ML estimates for possibly hypothetical materials:

Crystal & Space group & Method & Largest longitudinal d [pC/N] \\
\hline
Gd$_3$YO$_6$ & Cmc2$_1$, orthorhombic & ML-r2SCAN and HSE06 & 3.6 \\
Ca$_3$As$_4$ & Fdd2, orthorhombic & ML-r2SCAN+rVV10 and r2SCAN & 3.4 \\
ordered Ba$_{0.25}$Sr$_{0.75}$TeRuO$_6$ & P312, trigonal & ML-r²SCAN & 2.1 \\
Pr$_2$Be$_2$SiO$_7$ & P$\bar{4}$2$_1$m, tetragonal & ML-r²SCAN & 2.4 \\